1. ordered Ge0.75Sn0.25O2 [P2/m, monoclinic], (1 0 2) surface: ML-r²SCAN E_vac − E_VBM 8.03 eV
2. Mg7TeCl12 [R-3, rhombohedral]: ML-r²SCAN+rVV10 G-modulus 19.3 GPa